At the ML-r2SCAN with HSE06 band edges level, a ZrIr₃ contact to cadmium telluride (001) (remark: this method failed a lab check) shows an n-type Schottky barrier height of 0.54 eV.
According to ML-HSE06 on a learned potential's paths, Mgᵢ diffusion in cubic ordered Mg₀.₁₂₅Cd₀.₈₇₅Se in No. 216 (ion charge: 2, path: the easiest) has a diffusion barrier of 0.93 eV.